{"compound": "Rb2ZrH6 (rubidium zirconium hydride)", "space_group": "P42/mnm", "method": "ML-HSE06 hybrid DFT", "predicted bandgap energy [eV]": 3.92}